Surrogate-model predictions

Calculations on the Mo_Si–Nb_Si center in Hf1 O4 Si1 [I4₁/amd] with ML-estimated DFT-HSE06 yield an Eb (positive means attraction) for Mo_Si⁰ + Nb_Si⁺ → (Mo_Si–Nb_Si)⁺ of 0.3 eV.

Calculations on the Coᵢ–Hᵢ center in beta-Ga₂O₃ with ML-predicted DFT-HSE06 yield an Eb (positive means attraction) for Fermi level in the middle of the gap of -0.68 eV.